Surrogate-model predictions for real and hypothetical materials (not calculations)

CdS₀.₁₈₇₅Te₀.₈₁₂₅/Hg₀.₃₇₅Cd₀.₆₂₅S₀.₃₁₂₅Te₀.₆₈₇₅ heterostructure, strained to CdTe (001); ML-HSE06 with spin–orbit coupling (remark: this method failed a lab check); band offset VBM(CdS₀.₁₈₇₅Te₀.₈₁₂₅) − VBM(Hg₀.₃₇₅Cd₀.₆₂₅S₀.₃₁₂₅Te₀.₆₈₇₅): -0.13 eV
non-crystalline Al₂₇.₄Si₅.₆Ba₃.₆Sr₃.₆O₅₉.₇; ML-r²SCAN+rVV10 (remark: a learned potential made the glass); density (d): 3.35 g cm⁻³
BaAg₂CuV₂O₈ [P-1, #2]; ML-DFT-r2SCAN; hole effective mass: 7.9 mₑ
AlTl2FeB4O12 [C2/m]; ML-DFT-r2SCAN; hole effective mass: 2.64 mₑ
HfGa₂Ni₅PdO₁₂ [P2₁3, #198]; ML-r²SCAN+U; estimated band gap: 1.59 eV
Cu₂ZnGeSe₂S₂ [Pmn2₁, #31], substitutional C on the Se site; ML-DD-RSH-CAM (remark: further charges may be stable); (0/-) CTL above the VBM: 1.00 eV
Cs3Ba2Li3Be3Cl16 [P63mc]; ML-r²SCAN+rVV10; hole effective mass: 5.8 mₑ
Ta₃V₃C [Fd-3m, #227]; ML-DFT-r2SCAN; Drude plasma energy ħΩ_p: 1.97 eV
tetragonal MgAs₄(101) grown on cubic Cu(110); ML-r²SCAN+rVV10 (remark: this method failed a lab check); W_sep: 1.80 J/m2
TbNi₂Sb₂ [P4/nmm, #129]; ML-DFT-r2SCAN (remark: 4f levels left out); estimated band gap: 0.00 eV
largely disordered Ni₃Hf gate on a-ZrO₂, with 7 O/nm² at the interface; ML-DFT-r2SCAN (remark: a learned potential made the glass); work of adhesion Wad for rigid separation: 3.74 J/m2
Mg [P63/mmc], dilute Hf solute; ML-DFT-r2SCAN; impurity solution energy relative to its pure element: 0.87 eV
non-crystalline Ti₁₉.₉La₈.₁Nb₅.₇O₆₆.₃; ML-r²SCAN+rVV10 (remark: a learned potential made the glass); formation energy E_f: -3.39 eV/atom
orthorhombic BiTaO₄(010) covered by cubic PaN(111); ML-r²SCAN+rVV10 with HSE06 band edges (remark: this method failed a lab check); barrier height ΦBn: 0.88 eV
La₂Ti₃O₈I₂ [Pbcn, #60]; ML-r²SCAN+rVV10; K0: 66 GPa
C₅F₁₁Cl₃GaB [P-1, #2]; ML-r²SCAN+rVV10; hole effective mass: 12.3 mₑ
Pt₂RhS₆ [C2/m, #12], neutral S vacancy defect, in the sulfur-rich limit; ML-r²SCAN+rVV10; formation enthalpy: 1.59 eV
FeGa₂SeS₃ [P1, #1]; ML-r²SCAN and r²SCAN+rVV10; high-frequency dielectric constant: 6.20
LuHf8Sc3Bi4 [P2]; ML-DFT-r2SCAN; electrical resistivity at 300 K: 104 μΩ-cm
cubic C(100) covered by cubic VTc(110); ML-r²SCAN+rVV10 with HSE06 band edges (remark: this method failed a lab check); barrier height ΦBn: 4.23 eV
SrZn₂InSe₄S₃ [Fmm2, #42]; ML-DFT-r2SCAN; CBM effective mass: 1.35 mₑ
TiAu₂Zn₂ [Cmcm, #63]; ML-DFT-r2SCAN; K0: 137 GPa
K₃Mn₂H₂F₅ [Immm, #71]; ML-r²SCAN+rVV10; hole effective mass: 10.7 mₑ
MoRu₄Al₃ [Im-3m, #229], (110)-oriented surface; ML-DFT-r2SCAN; WF: 4.79 eV
Hf₃CS₃ [R3m, #160]; ML-DFT-r2SCAN; ΔHf: -1.53 eV/atom
Os(0001)/Li₂SiO₃(100) interface; ML-r²SCAN+rVV10 with HSE06 band edges; barrier height ΦBn: 3.75 eV
cubic Na₂Se(111)/cubic AlSb(111)B heterostructure; ML-r²SCAN+rVV10 with HSE06 band edges; band offset VBM(Na₂Se) − VBM(AlSb): -1.76 eV
rhombohedral NaErS₂(10-14) grown on cubic BaS(100), fit 2; ML-r²SCAN+rVV10 (remark: this method failed a lab check); W_sep: 0.61 J/m2
SrAg₉Si₄ [I4/mcm, #140], (001)-oriented surface; an ML model of the study of adsorption in HSE06+D4 (starting from r²SCAN+rVV10's structures); ΔE_H* (HSE06+D4): -0.15 eV
Si0.90625Sn0.09375/Zn0.5625Cd0.4375S on ZnSe0.9375Te0.0625(110); ML-HSE06 with spin–orbit coupling (remark: this method failed a lab check); band offset CBM(Zn₀.₅₆₂₅Cd₀.₄₃₇₅S) − CBM(Si₀.₉₀₆₂₅Sn₀.₀₉₃₇₅): -0.05 eV
AcBiCu₂O₂S₂ [P4mm, #99]; ML-DFT-r2SCAN; εs: 43.4
Si₂H₂Se₃ [Cm, #8], neutral Se vacancy defect, in the selenium-rich limit; ML-DFT-HSE06; formation enthalpy: 1.73 eV